Values estimated by a neural network (not simulated directly):

junction between β-InScO₃ and β-Ga₁.₂₅Al₀.₇₅O₃ (substrate: β-Al₀.₅Ga₁.₅O₃(001)) | an ML model of a dielectric-dependent hybrid with spin–orbit coupling (remark: this method failed a lab check) | conduction-band edge of β-Al₀.₇₅Ga₁.₂₅O₃ above that of β-InScO₃ 0.34 eV
AgNbO3/CaZrO3 on SrTiO3(001) | an ML model of a dielectric-dependent hybrid with spin–orbit coupling (remark: this method failed a lab check) | conduction-band edge of CaZrO₃ above that of AgNbO₃ 2.77 eV
junction between BaTi₀.₂₅Zr₀.₇₅O₃ and LaScO₃ (substrate: KNbO₃(001)) | an ML model of a dielectric-dependent hybrid with spin–orbit coupling (remark: this method failed a lab check) | conduction-band edge of LaScO₃ above that of BaZr₀.₇₅Ti₀.₂₅O₃ 2.07 eV
AgNbO3/La0.5Bi0.5In0.5Lu0.5O3 on KNbO3(001) | an ML model of a dielectric-dependent hybrid with spin–orbit coupling (remark: this method failed a lab check) | conduction-band edge of La₀.₅Bi₀.₅In₀.₅Lu₀.₅O₃ above that of AgNbO₃ 1.98 eV
junction between YLuO₃ and SrTi₀.₇₅Sn₀.₂₅O₃ (substrate: LaScO₃(001)) | an ML model of a dielectric-dependent hybrid with spin–orbit coupling (remark: this method failed a lab check) | conduction-band edge of SrSn₀.₂₅Ti₀.₇₅O₃ above that of YLuO₃ -3.00 eV
Ca0.5Pb0.5HfO3/KNbO3 on LaAl0.5Sc0.5O3(001) | an ML model of a dielectric-dependent hybrid with spin–orbit coupling (remark: this method failed a lab check) | conduction-band edge of KNbO₃ above that of Ca₀.₅Pb₀.₅HfO₃ -2.42 eV
SrSnO3/Ba0.5Sr0.5ZrO3 on La0.5Bi0.5LuO3(001) | an ML model of a dielectric-dependent hybrid with spin–orbit coupling (remark: this method failed a lab check) | conduction-band edge of Ba₀.₅Sr₀.₅ZrO₃ above that of SrSnO₃ 1.70 eV
junction between β-Ga₂O₃ and β-Al₀.₇₅In₀.₅Ga₀.₇₅O₃ (substrate: β-Al₀.₂₅Ga₁.₇₅O₃(2̄01)) | an ML model of a dielectric-dependent hybrid with spin–orbit coupling (remark: this method failed a lab check) | conduction-band edge of β-Al₀.₇₅In₀.₅Ga₀.₇₅O₃ above that of β-Ga₂O₃ 0.18 eV
junction between Ba₀.₅Sr₀.₅Zr₀.₅Hf₀.₅O₃ and LaScO₃ (substrate: La₀.₅Y₀.₅ScO₃(001)) | an ML model of a dielectric-dependent hybrid with spin–orbit coupling (remark: this method failed a lab check) | conduction-band edge of LaScO₃ above that of Ba₀.₅Sr₀.₅Zr₀.₅Hf₀.₅O₃ 0.94 eV
junction between NaTaO₃ and LaSc₀.₇₅Ga₀.₂₅O₃ (substrate: BaSnO₃(001)) | an ML model of a dielectric-dependent hybrid with spin–orbit coupling (remark: this method failed a lab check) | conduction-band edge of LaGa₀.₂₅Sc₀.₇₅O₃ above that of NaTaO₃ 2.29 eV
junction between β-AlGaO₃ and β-Al₀.₇₅In₀.₅Ga₀.₇₅O₃ (substrate: β-Ga₂O₃(2̄01)) | an ML model of a dielectric-dependent hybrid with spin–orbit coupling (remark: this method failed a lab check) | conduction-band edge of β-Al₀.₇₅In₀.₅Ga₀.₇₅O₃ above that of β-AlGaO₃ -0.64 eV
junction between YScO₃ and BaGe₀.₅Sn₀.₅O₃ (substrate: PrScO₃(001)) | an ML model of a dielectric-dependent hybrid with spin–orbit coupling (remark: this method failed a lab check) | conduction-band edge of BaSn₀.₅Ge₀.₅O₃ above that of YScO₃ -4.04 eV